Approximate values from a learned model for known or invented materials (not calculations)

[ML-HSE06] tetragonal NaLi3GeO4 [I4_1/a, #88], O vacancy (VO) (remark: further charges may be stable): E(+1/0) - E_VBM = 2.43 eV
[ML-HSE06] tetragonal ZnBeGe2N4 [I-4, #82], substitutional Gd on the Zn site (GdZn) (remark: further charges may be stable; 4f levels left out): E(+1/0) - E_VBM = 3.78 eV
[ML-HSE06] orthorhombic BaBi4Sn4O15 [Cmc2_1, #36], substitutional C on the Bi site (CBi) (remark: further charges may be stable): E(+1/0) - E_VBM = 2.70 eV
[ML-HSE06] trigonal La6UO12 [P321, #150], native O interstitial (O_i) (remark: further charges may be stable): E(+1/0) - E_VBM = 0.83 eV
[ML-r2SCAN with HSE06 band edges] orthorhombic MgInAsTe [Pmn2_1, #31], substitutional Sn on the In site (SnIn) (remark: further charges may be stable): E(+1/0) - E_VBM = 1.45 eV
[ML-DD-RSH-CAM] cubic InGa3P4 [P-43m, #215], interstitial H (H_i) (remark: further charges may be stable): E(+1/0) - E_VBM = 1.38 eV
[ML-HSE06] tetragonal PmScSiO5 [P4/nmm, #129], O vacancy (VO) (remark: further charges may be stable; 4f levels left out): E(+1/0) - E_VBM = 4.61 eV
[ML-HSE06] Ge2Pd3S8 [Pbam], interstitial Pd (remark: further charges may be stable): E(+1/0) - E_VBM = 0.80 eV
[ML-HSE06] monoclinic Gd2Te4O11 [C2/c, #15], Te antisite on the Gd site (TeGd) (remark: further charges may be stable): E(+1/0) - E_VBM = 2.73 eV
[ML-r2SCAN with HSE06 band edges] tetragonal PdS [P4_2/m, #84], substitutional Gd on the Pd site (GdPd) (remark: further charges may be stable; 4f levels left out): E(+1/0) - E_VBM = 0.82 eV
[ML-r2SCAN with HSE06 band edges] monoclinic Sr3WO6 [P2_1/c, #14], substitutional Y on the Sr site (YSr) (remark: further charges may be stable): E(+1/0) - E_VBM = 3.86 eV
[ML-HSE06] TbBi2O4Br [P4/mmm], F on O's site (remark: further charges may be stable; 4f levels left out): E(+1/0) - E_VBM = 2.31 eV